* amorphous SiO2/HfO2 with a mixed-oxide dipole layer (50% Ce, 50% Gd, 10.9×10¹⁴ cations/cm²): ML-DFT (r2SCAN) (remark: a learned potential made the glass; this method failed a lab check; the HfO2 is largely crystalline) threshold shift -0.475 V
* (U,Y)Ox-inserted amorphous SiO2/HfO2 (inserted cations: 75% U, 25% Y): ML-DFT (r2SCAN) (remark: a learned potential made the glass; this method failed a lab check; the HfO2 is largely crystalline) threshold shift -0.195 V
* amorphous SiO2/HfO2 with a mixed-oxide dipole layer (50% Lu, 50% Sm, 3.6×10¹⁴ cations/cm²): ML-DFT (r2SCAN) (remark: a learned potential made the glass; this method failed a lab check; the HfO2 is largely crystalline) threshold shift -0.369 V
* (Al,B)Ox-inserted amorphous SiO2/HfO2 (inserted cations: 75% Al, 25% B): ML-DFT (r2SCAN) (remark: a learned potential made the glass; this method failed a lab check; the HfO2 is largely crystalline) threshold shift 0.136 V
* (Te,Rb)Ox-inserted amorphous SiO2/HfO2 (inserted cations: 75% Te, 25% Rb): ML-DFT (r2SCAN) (remark: a learned potential made the glass; this method failed a lab check; the HfO2 is largely crystalline) threshold shift -1.238 V
* amorphous SiO2/HfO2 with an oxide layer of 75% Ra and 25% Zr: ML-DFT (r2SCAN) (remark: a learned potential made the glass; this method failed a lab check; the HfO2 is largely crystalline) threshold shift -0.923 V
* (Dy,B)Ox-inserted amorphous SiO2/HfO2 (inserted cations: 75% Dy, 25% B): ML-DFT (r2SCAN) (remark: a learned potential made the glass; this method failed a lab check; the HfO2 is largely crystalline) threshold shift -0.310 V
* (Mg,W)Ox-inserted amorphous SiO2/HfO2 (inserted cations: 50% Mg, 50% W): ML-DFT (r2SCAN) (remark: a learned potential made the glass; this method failed a lab check; the HfO2 is largely crystalline) threshold shift -0.200 V
* amorphous SiO2/HfO2 with a dipole layer of W oxide (10.9×10¹⁴ cations/cm²): ML-DFT (r2SCAN) (remark: a learned potential made the glass; this method failed a lab check; the HfO2 is largely crystalline) threshold shift -0.222 V
* amorphous SiO2/HfO2 with a dipole layer of Po oxide (3.6×10¹⁴ cations/cm²): ML-DFT (r2SCAN) (remark: a learned potential made the glass; this method failed a lab check; the HfO2 is largely crystalline) threshold shift -0.844 V
* amorphous SiO2/HfO2 with an oxide layer of 75% Sc and 25% Mo: ML-DFT (r2SCAN) (remark: a learned potential made the glass; this method failed a lab check; the HfO2 is largely crystalline) threshold shift -0.146 V
* (Ga,Sn)Ox-inserted amorphous SiO2/HfO2 (inserted cations: 50% Ga, 50% Sn): ML-DFT (r2SCAN) (remark: a learned potential made the glass; this method failed a lab check; the HfO2 is largely crystalline) threshold shift 0.045 V
* (P,Ac)Ox-inserted amorphous SiO2/HfO2 (inserted cations: 75% P, 25% Ac): ML-DFT (r2SCAN) (remark: a learned potential made the glass; this method failed a lab check; the HfO2 is largely crystalline) threshold shift -0.536 V
* (Pm,La)Ox-inserted amorphous SiO2/HfO2 (inserted cations: 75% Pm, 25% La): ML-DFT (r2SCAN) (remark: a learned potential made the glass; this method failed a lab check; the HfO2 is largely crystalline) threshold shift -0.580 V
* (Ag,Li)Ox-inserted amorphous SiO2/HfO2 (inserted cations: 50% Ag, 50% Li): ML-DFT (r2SCAN) (remark: a learned potential made the glass; this method failed a lab check; the HfO2 is largely crystalline) threshold shift -1.018 V
* (Yb,Nb)Ox-inserted amorphous SiO2/HfO2 (inserted cations: 75% Yb, 25% Nb): ML-DFT (r2SCAN) (remark: a learned potential made the glass; this method failed a lab check; the HfO2 is largely crystalline) threshold shift -0.135 V
* (W,Mg)Ox-inserted amorphous SiO2/HfO2 (inserted cations: 75% W, 25% Mg): ML-DFT (r2SCAN) (remark: a learned potential made the glass; this method failed a lab check; the HfO2 is largely crystalline) threshold shift -0.194 V
* (Dy,Tb)Ox-inserted amorphous SiO2/HfO2 (inserted cations: 75% Dy, 25% Tb): ML-DFT (r2SCAN) (remark: a learned potential made the glass; this method failed a lab check; the HfO2 is largely crystalline) threshold shift -0.394 V
* (Ag,Ga)Ox-inserted amorphous SiO2/HfO2 (inserted cations: 75% Ag, 25% Ga): ML-DFT (r2SCAN) (remark: a learned potential made the glass; this method failed a lab check; the HfO2 is largely crystalline) threshold shift -0.795 V
* SiO2/HfO2 (amorphous, dipole layer: Ti oxide): ML-DFT (r2SCAN) (remark: a learned potential made the glass; this method failed a lab check; the HfO2 is largely crystalline) threshold shift -0.090 V
* (Mg,Pb)Ox-inserted amorphous SiO2/HfO2 (inserted cations: 75% Mg, 25% Pb): ML-DFT (r2SCAN) (remark: a learned potential made the glass; this method failed a lab check; the HfO2 is largely crystalline) threshold shift -0.549 V
* amorphous SiO2/HfO2 with a mixed-oxide dipole layer (50% Ga, 50% In, 3.6×10¹⁴ cations/cm²): ML-DFT (r2SCAN) (remark: a learned potential made the glass; this method failed a lab check; the HfO2 is largely crystalline) threshold shift -0.037 V
* (Po,Ra)Ox-inserted amorphous SiO2/HfO2 (inserted cations: 50% Po, 50% Ra): ML-DFT (r2SCAN) (remark: a learned potential made the glass; this method failed a lab check; the HfO2 is largely crystalline) threshold shift -1.317 V
* amorphous SiO2/HfO2 with a dipole layer of P oxide (10.9×10¹⁴ cations/cm²): ML-DFT (r2SCAN) (remark: a learned potential made the glass; this method failed a lab check; the HfO2 is largely crystalline) threshold shift -0.478 V